Approximate values from a learned model for materials that may not exist (not simulated directly)

ML-r2SCAN+U run on Ba8O20Pb3Pt3 in C2/m, monoclinic finished: shear modulus = 42 GPa
ML-DD-RSH-CAM run on AlAu3N4 in Cm, monoclinic, Al-site Zn (remark: further charges may be stable) finished: transition level above valence band (0/-1) = 0.2 eV
an ML model of the study of a defect (r2SCAN, against HSE06's band edges) run on scheelite CaO4W, interstitial H (remark: further charges may be stable) finished: defect's formation energy in mid-gap, under the growth that favours it = 1.0 eV
ML-PBEsol run on Fe2Ni3 in I4/mmm, tetragonal finished: phonon-limited resistivity at 300 K = 2.4 μΩ cm
ML-r2SCAN+rVV10 run on Al2TeSe2 in Cmc21 finished: electron effective mass = 0.4 electron masses
ML-r2SCAN run on C4CaNi6 in P-6m2, hexagonal finished: phonon-limited resistivity at 300 K = 46 μΩ cm
an ML model of the study of adsorption in HSE06 (starting from r2SCAN+rVV10's structures) run on As2Ca5P6 in C2/m, monoclinic, (10-1) surface plane finished: adsorption energy of O by HSE06 = -0.1 eV
ML-r2SCAN run on Pd2Ba in I4/mmm, Ba and Pd on each other's sites, charge: 0 finished: energy to exchange two nearby atoms = 3.9 eV
ML-r2SCAN run on Ni in Fm-3m, cubic, dilute Te dopant finished: heat of solution from its element = 0.7 eV
ML-r2SCAN run on Mn4Al3 in I4/mmm finished: estimated band gap = 0.0 eV
ML-r2SCAN+rVV10 with HSE06 band edges run on 1L BiOI/Sn(100) (remark: this method failed a lab check) finished: electron barrier = -0.3 eV
ML-r2SCAN run on F5Np5S2SnTi6 in P3m1, trigonal finished: estimated band gap = 0.0 eV
ML-r2SCAN+rVV10 with HSE06 band edges run on P63/mmc Ti2AlC(0001) on F-43m GaSb(111)B, fit 2 (remark: this method failed a lab check) finished: electron barrier = 0.5 eV
ML-r2SCAN run on bcc Pt, dilute Fe dopant finished: heat of solution from its element = -1.3 eV
ML-r2SCAN+rVV10 run on NbSi2(10-10) grown on trigonal SiO2(10-10), fit 3 (remark: this method failed a lab check) finished: work of separation = 2.9 J/m²
ML-r2SCAN+rVV10 run on Mg(0001) on SiO2(100) (rutile structure) (remark: this method failed a lab check) finished: work of separation = 0.2 J/m²